Values estimated by a neural network for known or invented materials (not simulated directly):

[ML-DFT (r2SCAN)] Sr2ScPt4P3 [P-4m2]: lowest plasma frequency ωp = 2.68 eV
[ML-DFT (r2SCAN)] Sr₂Cu₄Sb₃As [P4̄m2]: cohesion energy calculated with SO coupling = 3.47 eV atom⁻¹
[ML-DFT (r2SCAN)] Sr3AlSi6Pt3 [Cmcm]: bare Drude plasma energy = 3.75 eV
[ML-DFT (r2SCAN)] Ca3NiMo3Ge2 [P-62m]: C13 = 57 GPa
[ML-DFT (r2SCAN)] Zn₂Pd₂O₇ [Fd3̄m]: reflectance at 650 nm = 24.3 %
[ML-DFT (r2SCAN)] Cr₃Cu₂O₄ [P6₃/mmc]: ρλ along the worst axis = 183 ×10⁻¹⁶ Ω m²
[ML-DFT (r2SCAN)] Zr₂Ti₃Ni₈B₁₂Pd₅ [P4/mmm]: CIE 1976 lightness = 77.6
[ML-DFT (r2SCAN)] ScTi2NiCu2Fe3 [Amm2]: max. plasma freq. = 3.22 eV